Machine-learning estimates for real and hypothetical materials (not first-principles results)

ML-r²SCAN+rVV10 with HSE06 band edges run on K (110) on a BaMgF4 (010) substrate (remark: this method failed a lab check) finished: n-type Schottky barrier = 1.27 eV